B6N exhibits an ML-estimated linear expansion coefficient of 2.3 10⁻⁶/K.